Surrogate-model predictions

Crystal & System & Method & Result \\
\hline
orthorhombic YF3 & S(i) with charge -2 & ML-predicted HSE06 & migration barrier 1.06 eV \\
zinc-blende ZnS & Hf interstitial in the +3 charge state & ML-estimated r2SCAN & diffusion barrier 1.41 eV \\